{"formula": "Bi2Hg3Te6", "sg": "R3m", "case": "Bi and Hg on each other's sites, charge: 0", "xc": "ML-r2SCAN+rVV10", "total energy change on exchanging the positions of two nearby atoms [eV]": 0.5}
{"formula": "Li2NbO6Ta", "sg": "R3, No. 146", "case": "tungsten substituting for niobium (W_Nb)", "xc": "ML-DFT-HSE06", "remark": "further charges may be stable", "transition level ε(1+/0) measured from the VBM [eV]": 4.2}
{"formula": "Ag4H12I4N3Sb", "sg": "P21/m, No. 11", "xc": "ML-r2SCAN+rVV10", "electron effective mass m* [m_e]": 0.5}
{"formula": "amorphous B90Nb10", "xc": "ML-DFT-r2SCAN", "remark": "a learned potential made the glass", "density [g/cm3]": 5.3}